Surrogate-model predictions

Crystal	Method	Remark	Work of separation [J/m²]
Pbam Y4C5(110)/P4/mbm Nb3B2(111) interface	ML-predicted r2SCAN+rVV10	-	3.3
Pm-3m LaCd(100) on I4/mcm Co2B(101)	ML-predicted r2SCAN+rVV10	-	3.7
Fd-3m ZrW2(111)/P6_3/mmc Ti2AlN(0001) interface	ML-predicted r2SCAN+rVV10	-	5.3
I4/mmm In(101)/R-3c AlF3(10-11) interface	ML-predicted r2SCAN+rVV10	this method failed a lab check: work of separation	0.2
P6_3/mmc Ti2AlN(0001)/P4/mmm MnIr(112) interface	ML-predicted r2SCAN+rVV10	-	4.9
P6_3/mmc PtSb(10-10)/C2/c SrGa4O7(110) interface	ML-predicted r2SCAN+rVV10	this method failed a lab check: work of separation	1
Pm-3m Po(100)/Cmce P(010) interface	ML-predicted r2SCAN+rVV10	this method failed a lab check: work of separation	0.4
P63/mmc Co(10-10) on Cmcm ZrGe2(001)	ML-predicted r2SCAN+rVV10	-	3.3
P2_1/c Ca3WO6(010)/P-4m2 CdZnTe2(100) [zincblende (110)] interface	ML-predicted r2SCAN+rVV10	-	0.5
Cmcm TiSi2(010) on R-3 MnTiO3(0001)	ML-predicted r2SCAN+rVV10	this method failed a lab check: work of separation	1.7
R-3m LiPb(10-11)/P4_2/mnm RuO2(110) interface	ML-predicted r2SCAN+rVV10	-	2.4
Cd(0001) on MgB2(10−11) (aluminium diboride structure)	ML-predicted r2SCAN+rVV10	this method has passed no lab check, and failed one on pairs that react	1.2